Output of a DFT surrogate for known or invented materials (not simulated directly):

ML-r2SCAN+rVV10 predicts that Cd(0001) on a baddeleyite-type ZrO2(001) substrate (remark: this method failed a lab check) has a work of interfacial separation per unit area of 0.56 J m-2.
ML-r2SCAN+rVV10 predicts that Ta(110) on a VB(111) substrate (remark: this method failed a lab check) has a work of interfacial separation per unit area of 5.34 J m-2.